Estimated by a model fitted to DFT

scheelite CaWO4(001) with a hexagonal Mg(0001) overlayer by ML-predicted r²SCAN+rVV10 (remark: this method failed a lab check: work of separation) -> interfacial work of separation 0.5 J/m2
c-BN(110) with a C49 ZrSi2(010) overlayer by ML-predicted r²SCAN+rVV10 (remark: this method failed a lab check: work of separation) -> interfacial work of separation 2.2 J/m2